Estimates, from a fitted model

Columns: ML-estimated optical dielectric constant; ML-estimated Debye temperature [K]; ML-estimated enthalpy of formation [eV/atom]
gadolinium tantalum molybdenum oxide (Gd2Ta0.2Mo2.8O12): 3.90, 329, -2.62
cadmium zinc phosphide (Cd0.94Zn0.06P2): 8.3, 307, -0.21
RbBr0.75I0.25: 2.41, 126, -1.94
barium magnesium iron sulfide (Ba2Mg2Fe12S22): 8.7, 290, -0.83
cadmium nickel sulfide (Cd0.8Ni0.2S): 6.1, 229, -0.66
lanthanum sodium cobalt oxide (LaNa0.92Co0.08O3): 3.75, 348, -2.50
strontium yttrium platinum oxide (Sr2Y2Pt2O9): 4.70, 392, -2.51
Ba3As4S9: 5.6, 208, -1.09
lead iodide (PbI4): 6.8, 96.7, -0.32
GaAs0.4Sb0.6: 13.4, 295, -0.29
calcium dysprosium manganese oxide (Ca0.2Dy0.8MnO3): 5.5, 500, -2.98
YGeAsO: 11.0, 287, -1.79
gadolinium gallium arsenide (GdGaAs2): 13.7, 269, -0.92
magnesium tin germanide (Mg2Sn0.5Ge0.5): 15.4, 407, -0.33
iron manganese sulfide (Fe0.35Mn0.65S): 7.7, 295, -0.83
sodium calcium fluoride (NaCaF3): 1.89, 465, -3.72
CdCo2Te4: 17.1, 214, -0.26
dysprosium titanium oxide (DyTiO3): 4.36, 462, -3.58
yttrium thallium fluoride (Y0.4Tl0.6F3): 2.62, 263, -2.91
NiSSn (space group Pca2_1, No. 29): 23.7, 351, -0.47
HoBiO3: 5.1, 288, -2.54
MnH2: 6.1, 528, -0.12
copper silver bismuth selenide (Cu0.256Ag0.064Bi2Se3): 17.0, 158, -0.32
TlNdS2 (space group C2/c): 7.0, 201, -1.64